Predictions of a model fitted to DFT (not simulated directly).

Task: estimate the ML-r²SCAN result for the interchange of one U atom and one V atom in U2VSe6 (space group C2/m) (charge: 0).
Answer: energy to exchange two nearby atoms 0.5 eV

Q: What does ML-r²SCAN give for the interchange of one Cu atom and one Zn atom in Sc3Cu7Zn2 (space group R-3m) (charge: 0)?
A: The energy to exchange two nearby atoms is 0.0 eV.

Task: estimate the ML-r²SCAN result for the CdSe (0001)–ScRu interface.
Answer: interface energy -0.8 J/m²

Q: What does ML-r²SCAN give for TiC on AlGaSb2(001)?
A: The interface energy is 1.1 J/m².

Task: estimate the ML-r²SCAN result for a neutral vacant O site (VO) in CsNb3O8 (space group Cmcm) (O-rich).
Answer: formation energy 5.2 eV

Task: estimate the ML-r²SCAN result for ZnCu9Ni2Ir6 (space group P4/mmm).
Answer: bulk modulus 221 GPa

Q: What does ML-r²SCAN give for a dilute Zn dopant in elemental magnesium (space group P63/mmc)?
A: The heat of solution from its element is 0.0 eV.

Task: estimate the ML-r²SCAN result for a crystalline Zr3Ti gate electrode on a-HfSiO4 (remark: a learned potential made the glass; this method failed a lab check).
Answer: effective work function 3.9 eV

Q: What does ML-r2SCAN+U give for Mg2CrWO6 (space group P21/c)?
A: The mean electron effective mass is 1.4 electron masses.

Task: estimate the ML model of the study of a defect (r2SCAN+rVV10, against HSE06's band edges) result for an interstitial H atom (H_i) in Mg2Sb4SiI8 (space group P3m1) (remark: further charges may be stable).
Answer: defect's formation energy in mid-gap, under the growth that favours it 1.3 eV

Q: What does ML-r²SCAN give for a TiTl gate electrode on a-SiO2 (remark: a learned potential made the glass; this method failed a lab check)?
A: The effective work function is 4.0 eV.

Q: What does an ML model of a learned potential give for non-crystalline Si0.19Sb0.33S0.48?
A: The density is 3.3 g/cm³.